Machine-learning estimates, not calculations

We ran estimated r²SCAN+rVV10 on BeO2H2 (001) with a LiF (100) overlayer and found that its ideal work of separation (W_sep) is 0.26 J/m². When TbZn (110) with a HfSi (210) overlayer is calculated with estimated r²SCAN+rVV10, the ideal work of separation (W_sep) is 2.43 J/m².